Machine-learning estimates, not calculations

| Compound | Functional | Remark | Result |
|---|---|---|---|
| Pd(111) on top of BeO(112̄0) | ML-estimated r2SCAN+rVV10 | this method failed a lab check: a work of adhesion's change between two substrates | interface separation energy 0.95 J/m2 |
| film of Fm3̄m Ag(100) on P4₂/mnm MoO₂(100) | ML-estimated r2SCAN+rVV10 | - | work of separation per unit area 0.89 J/m2 |